# Learned estimates of DFT results for real and hypothetical materials

Calculations on Na$_2$CoBr$_4$ (space group I-42m) with ML-r²SCAN+U+rVV10 yield a hole effective mass m$_h$* of 4.7 m_e.

With ML-r²SCAN+rVV10, we obtain for Cd$_3$In$_4$Se$_9$ (space group C2) a hole effective mass m$_h$* of 0.84 m_e.

Calculations on CuMg8Al15O32 (space group R-3m) with ML-r²SCAN yield a hole effective mass m$_h$* of 9.8 m_e.

Calculations on Tl$_2$Mg$_3$Cl$_8$ (space group C2/m) with ML-r²SCAN+rVV10 yield a hole effective mass m$_h$* of 1.48 m_e.

With ML-r²SCAN, we obtain for Ra7Hf(BO3)6 (space group R-3m) a hole effective mass m$_h$* of 5.7 m_e.

With ML-r²SCAN+rVV10, we obtain for Pr$_3$Cu$_3$Sb$_4$ (space group P2) a hole effective mass m$_h$* of 0.63 m_e.

Calculations on NaRhSe$_2$ (space group P-3m1) with ML-r²SCAN yield a hole effective mass m$_h$* of 1.46 m_e.

With ML-HSE06 with spin-orbit coupling where it matters, averaged at 300 K, over all directions, we obtain for K$_2$Sr$_2$Pa$_4$BeSe$_{14}$ (space group P-1) (carriers: both) a HSE06 mean hole effective mass m$_h$* of 1.60 m_e.

With ML-r²SCAN+rVV10, we obtain for AlLuTe$_2$ (space group C2/m) a hole effective mass m$_h$* of 0.38 m_e.

Calculations on CsBaUO$_4$ (space group I4mm) with ML-r²SCAN yield a hole effective mass m$_h$* of 25.9 m_e.

With ML-r²SCAN+rVV10, we obtain for K$_2$SiO$_3$ (space group Cmcm) a hole effective mass m$_h$* of 3.5 m_e.

With ML-r²SCAN, we obtain for Cr$_2$HfO$_8$ (space group Pmn2$_1$) a hole effective mass m$_h$* of 6.5 m_e.